DyAlSe3 (R3m) by ML-r2SCAN+rVV10 => ΔEf -1.54 eV per atom
single-layer ZrS3 in contact with Ca2N by ML-r2SCAN+rVV10 => unrelaxed interfacial cleavage energy 3.15 J m⁻²
LaGa0.25Sc0.75O3–Ba0.5Sr0.5TiO3 heterointerface, pseudomorphic on SrTiO3(001) by an ML model of a dielectric-dependent hybrid+SOC (remark: this method failed a lab check) => Ev(LaGa0.25Sc0.75O3) - Ev(Ba0.5Sr0.5TiO3) -0.26 eV
SrP2O6 (C2/c) by ML-HSE06 => electronic part of the relative permittivity (εel) 2.40